Crystal & Symmetry & Functional & Real part of the relative permittivity at 633 nm \\
\hline
BaCu₆Sc₅ intermetallic & Fddd & ML-r2SCAN & -3 \\